Estimated by a model fitted to DFT

We ran ML-HSE06 on the vanadium interstitial paired with the Li interstitial in 4H-SiC (space group P6_3mc, No. 186) (remark: shallow levels aren't counted) and found that its transition level above valence band (+2/+1) is 1.76 eV.